Estimates, from a fitted model

For each compound: ML-estimated relative permittivity; ML-estimated Debye θ [K]; ML-estimated coefficient of thermal conductivity [W/(m K)]
Mg2SCl2O3: 5.00 332 2.7
Ba2YbNbCe0.018Se0.05O5.99: 35.2 399 2.9
Ba1.94Sr0.06ZnGe2O7: 8.9 353 2.2
P63mc SnC: 12.6 457 150
Ho3AgI9Br: 7.3 115 0.39
Sr4YB3O10: 10.5 428 1.6
Zn3WN4: 12.3 427 11
PrNdO3: 25.7 377 2.0
NdGdO3: 24.8 393 2.1
Ca2BaAs2O8 (#14): 13.7 409 2.2
Sc1.995Cd0.005TiO5: 17.3 617 6.6
LiPrMgWO6 (#4): 19.3 443 2.4
Ag0.19Te0.7Au0.1P0.01: 31.1 162 0.51
CuW2O7: 13.7 332 3.4
KOGeCl (#57): 8.6 213 1.4
Sr4Ge2O7(OH)2: 9.6 370 2.2
Y6Zn4TeO12: 13.0 403 3.3
SiAg2Hg4Se7: 20.6 150 0.32
C2/m KSmPtSe3: 12.4 179 1.3
Sr4Gd0.99Y0.01B3O10: 10.7 409 1.5
Ni0.3Fe0.7Al2O4: 10.0 711 5.9
CaCd3Ru4O12: 23.4 447 2.6
CaPr2Ge3O10: 12.7 415 1.7
Ba0.14Cu0.86TiO3: 103 576 3.2
strontium magnesium tantalate: 27.4 453 3.0
InFe3B4O12: 13.6 595 8.0
MgC0.95P0.05O3: 6.7 696 7.6
Tb2Pd3PtSe8: 17.8 212 1.4
YbMn2TaO6: 24.8 409 2.9
SrSiSnO5: 14.5 465 3.0
BeAg4Hg3Te4Se2: 18.8 134 0.25
As3N5: 10.8 395 21